Surrogate-model predictions

## α-quartz SiO2, substitutional B on the Si sublattice paired with a Nb_Si substitution
ML-estimated HSE06 results
remark: shallow levels aren't counted
energy of the 0/-1 transition above the valence band top: 5.61 eV